According to ML-r²SCAN, SnGa$_{4}$Ir$_{3}$Sr$_{2}$ (space group #115) has a stiffness matrix element C$_{33}$ of 147 GPa.
At the ML-r²SCAN level, ScRhGa5 (space group P4/mmm) shows a stiffness matrix element C$_{33}$ of 172 GPa.
At the ML-r²SCAN level, IrNi$_{4}$Sc$_{2}$Sb$_{3}$ (space group #115) shows a stiffness matrix element C$_{33}$ of 193 GPa.
According to ML-r²SCAN, NbB$_{6}$ (space group #166) has a stiffness matrix element C$_{33}$ of 516 GPa.